Estimated by a model fitted to DFT

{"formula": "monoclinic HfO2", "case": "Cd_Hf-V_O pair", "xc": "ML-HSE06", "charge-neutral pair binding energy [eV]": 7.31}
{"formula": "4H-SiC", "case": "As on C moving with a neighbouring V_C [-2]", "xc": "ML-estimated HSE06", "diffusion barrier [eV]": 3.52}
{"formula": "monoclinic ZrO2", "case": "Li at a site normally held by Zr and N occupying one O site side by side", "xc": "ML-estimated HSE06", "binding energy when E_F lies at mid-gap [eV]": -0.14}
{"formula": "θ-Al2O3", "case": "Co interstitial carrying total charge +1", "xc": "ML-predicted r2SCAN", "long-range migration barrier [eV]": 0.28}
{"formula": "wurtzite GaN", "case": "complex of C on the Ga site and interstitial Li", "xc": "estimated HSE06", "stabilization energy of the pair in C_Ga(+1) + Li_i(+1) + 2 e⁻ → C_Ga–Li_i(0) [eV]": 0.95}